Task: estimate the ML-r²SCAN result for MnGa2As2O7 (R32).
Answer: ionic permittivity 4.9

Q: What does ML-r²SCAN+rVV10 and HSE06 give for CsTbGeS₄ (Ama2)?
A: The ionic permittivity is 4.41.

Task: estimate the ML-PBEsol+U result for GeBiPtSe2O10 (C2/c).
Answer: ionic permittivity 11.7

Q: What does ML-r²SCAN give for Ba₂LuScH₂O₄ (P3₁21)?
A: The ionic permittivity is 14.6.

Q: What does ML-r²SCAN and r²SCAN+rVV10 give for Cr(SCN)2 (P-1)?
A: The ionic permittivity is 1.33.

Q: What does ML-r²SCAN and HSE06 give for Ag₃CuF₆ (P2₁/c)?
A: The ionic permittivity is 5.5.

Task: estimate the ML-r²SCAN result for Cr11FeSi24 (C222).
Answer: ionic permittivity 28.6

Task: estimate the ML-r²SCAN and r²SCAN+rVV10 result for SnPb₂I₃N₃ (P1̄).
Answer: ionic permittivity 14.8

Task: estimate the ML-r²SCAN result for ScRhTe (F-43m).
Answer: ionic permittivity 5.1

Q: What does ML-r²SCAN give for V₂Co₂GaSb (I4₁md)?
A: The ionic permittivity is 14.4.

Task: estimate the ML-r²SCAN result for CdSnGeO₅ (C2/c).
Answer: ionic permittivity 9.9

Task: estimate the ML-r²SCAN result for RbLi3TaSnF12 (R-3).
Answer: ionic permittivity 5.2

Q: What does ML-r²SCAN give for Cd5(BSe3)3Cl (Cm)?
A: The ionic permittivity is 4.50.

Task: estimate the ML-r²SCAN and HSE06 result for BaCu(SeO₃)₂ (C2/c).
Answer: ionic permittivity 4.7

Q: What does ML-r²SCAN give for Be₄O₃S (I4̄2m)?
A: The ionic permittivity is 3.71.

Task: estimate the ML-r²SCAN and HSE06 result for Cu[B(OH)₄]Br (P4/n).
Answer: ionic permittivity 3.35

Q: What does ML-r²SCAN and r²SCAN+rVV10 give for SiNCl (R-3m)?
A: The ionic permittivity is 1.91.

Q: What does ML-r²SCAN give for MgAl4Zn6MoO16 (P-1)?
A: The ionic permittivity is 8.2.

Q: What does ML-r²SCAN give for Dy2OTe2 (P21/c)?
A: The ionic permittivity is 10.6.

Task: estimate the ML-r²SCAN+U and HSE06 result for MgMnO₂ (R3̄m).
Answer: ionic permittivity 10.2

Task: estimate the ML-r²SCAN and r²SCAN+rVV10 result for Hg₃PS₄Br (P6₃mc).
Answer: ionic permittivity 8.6

Task: estimate the ML-r²SCAN+U and HSE06 result for CrSb₂O₈ (C2/c).
Answer: ionic permittivity 7.0

Task: estimate the ML-r²SCAN+U and HSE06 result for SrMnO2 (R-3m).
Answer: ionic permittivity 19.8

Task: estimate the ML-r²SCAN result for Mg2CdHgS4 (C2/c).
Answer: ionic permittivity 5.1